Surrogate-model predictions

Calculations on platinum(111) grown on Pd₃Sn(111) with ML-predicted r2SCAN+rVV10 yield an interface separation energy of 3.71 J m-2.
With ML-predicted r2SCAN+rVV10, we obtain for F-43m GaAs(110) on R-3m KNdS2(0001) an interface separation energy of 0.25 J m-2.